| formula | space group | method | estimated band gap E_g [eV] |
|---|---|---|---|
| As4CdGa4Se | I-4 | ML-HSE06 hybrid DFT | 1.18 |